Surrogate-model predictions for materials that may not exist (not calculations).

formula	functional	remark	predicted Tauc optical gap [eV]
glassy Ge₁₁As₃₁Te₄₆S₁₂	ML-r²SCAN with HSE06's shift	a learned potential made the glass; this method failed a lab check	0.8
glassy W₉Ge₆₇Si₆Te₁₈	ML-r²SCAN with HSE06's shift	a learned potential made the glass; this method failed a lab check	0.6
amorphous Zr70Cu16Bi14 oxide	ML-r²SCAN with HSE06's shift	a learned potential made the glass; this method failed a lab check	4.1
glassy Hf₂₆Ga₁₇Te₅₇	ML-r²SCAN with HSE06's shift	a learned potential made the glass; this method failed a lab check	1.4